A fitted model's guesses for real and hypothetical materials (not calculations):

We ran ML-DFT (r2SCAN) on Cu6TcCl12 (R-3) and found that its formation energy per atom is -0.75 eV per atom.